Estimated by a model fitted to DFT

YF3(111) (β-YF3 type)/Bi(0001) interface / ML-estimated r2SCAN+rVV10 (remark: this method failed a lab check: a work of adhesion's change between two substrates) / work of separation: 0.28 J/m²
Ti(10-11)/CrB4(001) junction / ML-estimated r2SCAN+rVV10 / work of separation: 5.46 J/m²
ScNi2(110)/Mo3Te4(10-11) junction / ML-estimated r2SCAN+rVV10 / work of separation: 2.34 J/m²
Ru4Si3(001)/ScS(100) junction / ML-estimated r2SCAN+rVV10 / work of separation: 2.01 J/m²
P6/mmm HfB2(10-11) on R-3m RbSmS2(10-14) / ML-estimated r2SCAN+rVV10 (remark: this method failed a lab check: work of separation) / work of separation: 1.33 J/m²
WSi2(110)/La2TiO5(001) junction / ML-estimated r2SCAN+rVV10 (remark: this method failed a lab check: work of separation) / work of separation: 1.7 J/m²
CoSi(100)/LaPd3(110) junction / ML-estimated r2SCAN+rVV10 / work of separation: 3.18 J/m²
ReO3(110) (rhenium trioxide type)/Hf(0001) interface / ML-estimated r2SCAN+rVV10 (remark: this method has passed no lab check, and failed one on pairs that react) / work of separation: 4.28 J/m²